# Surrogate-model predictions for real and hypothetical materials (not simulated directly)

Si<sub>14</sub>H<sub>16</sub>CdN<sub>2</sub>O<sub>6</sub>S (001) surface (C2/c), from the bulk band edges by ML-DFT-HSE06 → VBM depth below vacuum 6.02 eV
Ca<sub>2</sub>PO<sub>3</sub>N (001) surface (Pnma), from the bulk band edges by ML-DFT-HSE06 → VBM depth below vacuum 4.28 eV
Co<sub>2</sub>O<sub>3</sub> (010) surface (Cm), from the bulk band edges by ML-DFT-HSE06 → VBM depth below vacuum 7.40 eV
Ca2BiBr (P63mc), (10-11) surface, from the bulk band edges by ML-DFT-r2SCAN → VBM depth below vacuum 3.74 eV
Ba<sub>3</sub>TiV<sub>2</sub>Cr<sub>3</sub>Sb<sub>3</sub>O<sub>24</sub> (2-12) surface (P1), from the bulk band edges by ML-DFT-r2SCAN → VBM depth below vacuum 6.39 eV
CaHoO(PO<sub>4</sub>) (C2/c), (11-2) slab, from the bulk band edges by ML-DFT-r2SCAN (remark: 4f levels left out) → VBM depth below vacuum 7.10 eV
Ru<sub>2</sub>WO<sub>7</sub> (001) surface (P2<sub>1</sub>), from the bulk band edges by ML-DFT-r2SCAN → VBM depth below vacuum 6.54 eV
MnCrHfO<sub>7</sub> (11-21) surface (P-3), from the bulk band edges by ML-DFT-HSE06 → VBM depth below vacuum 8.98 eV
CaZnS<sub>2</sub> (101) surface (Pnma), from the bulk band edges by ML-r2SCAN+rVV10 → VBM depth below vacuum 5.57 eV
CuGaMo<sub>2</sub>O<sub>8</sub> (012) surface (P2/c), from the bulk band edges by ML-DFT-HSE06 → VBM depth below vacuum 6.75 eV
Ca<sub>2</sub>SnO<sub>4</sub> (110) surface (Ama2), from the bulk band edges by ML-DFT-HSE06 → VBM depth below vacuum 7.06 eV
Th2Se5 (Pbcn), (001) surface, from the bulk band edges by ML-DFT-HSE06 → VBM depth below vacuum 5.32 eV